Estimates, from a fitted model

# ML-estimated atomic volume [Å^3]; ML-estimated characteristic Debye temperature [kelvins]; ML-estimated thermal conductivity λ [W/(m K)]; ML-estimated shear modulus G [GPa]; ML-estimated coefficient of linear thermal expansion [10⁻⁶/K]
orthorhombic VAg0.02B0.98 [Cmcm], 9.3 940 63 211 7.2
Cu4NaS11V7, 16.1 360 2.04 41.7 13
Be13Sc, 9.1 1100 74 128 9
FNPd, 13.0 270 9.7 27.1 13
Sb0.61In0.39SeBr, 29 150 0.62 10.8 23
BaCaGe2, 29 250 3.63 27.1 16
Sr0.02Zn0.7Ce0.98As2, 23 270 1.59 39.8 13
Ni0.15Ru0.85B2, 8.7 680 29.6 145 8
CrGdS4Sn, 21 280 0.93 33.5 12
Cl8Fe7La10O18, 16.0 320 2.30 39.7 13
Be3O26Se3Tc4, 13.7 320 2.89 20.8 22
Mn3Cu0.2In0.8B0.83, 12.7 400 7.5 76 14
In2PdYb, 22 200 23.9 29.3 17
Li2FeSi2H6O9, 9.4 500 1.96 27.1 14
B3O10YbZn4, 10.8 460 4.41 51 5.6
B3O9Sr3Yb, 12.6 440 3.02 47.7 9
KLi4NbO4.8S0.2, 11.7 500 1.69 41.2 20
Ba3Ga3Ge2O14Sb, 14.7 390 1.79 43.8 9
AsAu3F6Se4, 19.7 150 0.73 10.1 22
LiKFePO4F, 12.5 450 2.09 33.3 14
Mo2O11S2Sr, 14.2 330 1.78 24.2 16
B4Os3ScTa4Zr2, 13.9 420 15.8 147 6.5
Hf3Pt4Sn4, 20 260 5.3 58 8
BrCdInSe2, 28 160 0.93 13.7 16